Values estimated by a neural network for possibly hypothetical materials:

[ML-r2SCAN with HSE06 band edges] InS [Pnnm], fluorine dopant on a sulfur site (remark: further charges may be stable): (+/0) thermodynamic transition level below the conduction band edge = 0.26 eV
[ML-HSE06] ordered DyAl0.5Ga1.5N3 [R-3], silicon dopant on a gallium site (remark: further charges may be stable; 4f levels left out): (+/0) thermodynamic transition level below the conduction band edge = 0.04 eV
[ML-r2SCAN with HSE06 band edges] Ti8Mg10GeO28 [C222_1], chlorine dopant on an oxygen site (remark: further charges may be stable): (+/0) thermodynamic transition level below the conduction band edge = 0.82 eV
[ML-r2SCAN with HSE06 band edges] ErSeO4Cl [C2/m], oxygen self-interstitial (remark: further charges may be stable; 4f levels left out): (+/0) thermodynamic transition level below the conduction band edge = 3.50 eV
[ML-DD-RSH-CAM] TlCdN3O6 [R3], interstitial hydrogen (remark: further charges may be stable): (+/0) thermodynamic transition level below the conduction band edge = 2.58 eV
[ML-HSE06] ordered Cd0.5Mg0.5Te [Cm], tellurium self-interstitial (remark: further charges may be stable): (+/0) thermodynamic transition level below the conduction band edge = 2.01 eV
[ML-HSE06] In3AlSb4 [Cm], Te on Sb's site (remark: further charges may be stable): (+/0) thermodynamic transition level below the conduction band edge = 0.00 eV
[ML-r2SCAN with HSE06 band edges] TaSr2N3 [C2/m], phosphorus dopant on a nitrogen site (remark: further charges may be stable): (+/0) thermodynamic transition level below the conduction band edge = 1.78 eV
[ML-HSE06] SnBeAs2 [I-42d], fluorine dopant on an arsenic site (remark: further charges may be stable): (+/0) thermodynamic transition level below the conduction band edge = 1.41 eV
[ML-HSE06] TaTlS3 [Pnma], lead dopant on a thallium site (remark: further charges may be stable): (+/0) thermodynamic transition level below the conduction band edge = 0.00 eV
[ML-DD-RSH-CAM] Zn2MgN2 [Ibca], interstitial lithium (remark: further charges may be stable): (+/0) thermodynamic transition level below the conduction band edge = 0.05 eV
[ML-HSE06] CaSr2Sb2 [Ibam], carbon dopant on an antimony site (remark: further charges may be stable): (+/0) thermodynamic transition level below the conduction band edge = 1.17 eV